LuSi3N5 (space group P-1) / ML-r2SCAN / strongest IR peak position: 885 cm-1
Cu2NiSiSe3S (space group Cm) / ML-r2SCAN / strongest IR peak position: 459 cm-1
barium oxide (Ba3O5) (space group P2/c) / ML-r2SCAN+U and PBEsol+U / strongest IR peak position: 187 cm-1
Ta14Al8Ga7PSe29 (space group Pc) / ML-r2SCAN / strongest IR peak position: 282 cm-1
sodium indium sulfide (Na3InS3) (space group P21/c) / ML-r2SCAN / strongest IR peak position: 273 cm-1
calcium vanadium oxide (CaV4O10) (space group Cm) / ML-r2SCAN+U and HSE06 / strongest IR peak position: 544 cm-1
NiCoV4O12 (space group C2) / ML-r2SCAN+U and HSE06 / strongest IR peak position: 729 cm-1
hafnium iron oxide (HfFe2O5) (space group P21/c) / ML-r2SCAN / strongest IR peak position: 386 cm-1
Tb3CuCdS7 (space group P63) / ML-r2SCAN / strongest IR peak position: 178 cm-1
GeB3 (space group Imma) / ML-r2SCAN / strongest IR peak position: 834 cm-1
Li3Ta(O2)4 (space group I-42m) / ML-r2SCAN / strongest IR peak position: 335 cm-1
Li2Se3 (space group Fdd2) / ML-r2SCAN+rVV10 and r2SCAN / strongest IR peak position: 235 cm-1
copper titanium oxide (Cu2Ti3O8) (space group C2/m) / ML-PBEsol+U / strongest IR peak position: 260 cm-1
PdGeO3 (space group C2/m) / ML-r2SCAN+rVV10 and r2SCAN / strongest IR peak position: 661 cm-1
B4AlSb5 (space group R3m) / ML-r2SCAN+rVV10 and r2SCAN / strongest IR peak position: 594 cm-1
Gd6YSc4In9O30 (space group P1) / ML-r2SCAN / strongest IR peak position: 333 cm-1
Na8La2YNbSi7O25 (space group P-1) / ML-r2SCAN / strongest IR peak position: 933 cm-1
Ba4Li4AsP3 (space group C2) / ML-r2SCAN+rVV10 and r2SCAN / strongest IR peak position: 257 cm-1
barium gadolinium oxide (Ba3Gd2O6) (space group Pmc21) / ML-r2SCAN / strongest IR peak position: 208 cm-1
sodium strontium iridium hydride (NaSrIrH6) (space group F-43m) / ML-r2SCAN / strongest IR peak position: 1781 cm-1
ZnSiO3 (space group Pnma) / ML-r2SCAN / strongest IR peak position: 475 cm-1
yttrium osmium oxide (Y5Os2O12) (space group Pmn21) / ML-r2SCAN+U and HSE06 / strongest IR peak position: 411 cm-1
sodium antimonide (Na3Sb) (space group Cm) / ML-r2SCAN+rVV10 and r2SCAN / strongest IR peak position: 135 cm-1
magnesium titanium oxide (Mg3TiO4) (space group Cmmm) / ML-PBEsol+U / strongest IR peak position: 411 cm-1
MgAl2TeS3 (space group P1) / ML-r2SCAN+rVV10 and r2SCAN / strongest IR peak position: 409 cm-1
DyEr2Bi6Cl3O12 (space group P21) / ML-r2SCAN / strongest IR peak position: 305 cm-1
Ag2HgSnTe2S2 (space group P-1) / ML-r2SCAN+rVV10 and r2SCAN / strongest IR peak position: 316 cm-1
Ni31GeO32 (space group P-1) / ML-r2SCAN+U and HSE06 / strongest IR peak position: 409 cm-1
Tl4SiO4 (space group Cc) / ML-r2SCAN+rVV10 and r2SCAN / strongest IR peak position: 831 cm-1
NaSb3H10 (space group P1) / ML-r2SCAN / strongest IR peak position: 1407 cm-1
Sr3YInS6 (space group R-3c) / ML-r2SCAN+rVV10 and r2SCAN / strongest IR peak position: 190 cm-1
zinc iron aluminum oxide (ZnFeAlO4) (space group P21) / ML-r2SCAN+U and HSE06 / strongest IR peak position: 524 cm-1